# Learned estimates of DFT results for known or invented materials (not calculations)

Y2Bi12PtRuO24 in P-1 by ML-r2SCAN+U and HSE06 → low-frequency dielectric constant 34.7